Surrogate-model predictions

## I-42m V3S(100) on P6/mmm MgB2(10-11)
estimated r2SCAN+rVV10 results
W$_{sep}$: 3.28 J/m2

## Pm-3m ScPt3(110) on R-3m KYS2(10-14)
estimated r2SCAN+rVV10 results
remark: this method failed a lab check: work of separation
W$_{sep}$: 1.85 J/m2

## I41/amd TiO2(112) on R-3m Bi2Te3(0001)
estimated r2SCAN+rVV10 results
W$_{sep}$: 0.23 J/m2

## film of CuS$_{2}$ (110) on LaGaO$_{3}$ (001)
estimated r2SCAN+rVV10 results
remark: this method failed a lab check: work of separation
W$_{sep}$: 0.9 J/m2

## P4/mmm FePt(001) on P6/mmm YCo5(0001)
estimated r2SCAN+rVV10 results
W$_{sep}$: 4.41 J/m2

## Fm-3m AgBr(111) on R-3m RbDyO2(0001)
estimated r2SCAN+rVV10 results
W$_{sep}$: 0.53 J/m2

## Pm-3m KZnF3(110) on P21/m TiS3(001)
estimated r2SCAN+rVV10 results
W$_{sep}$: 0.24 J/m2

## film of Ir (100) on YbIn (100)
estimated r2SCAN+rVV10 results
W$_{sep}$: 4.11 J/m2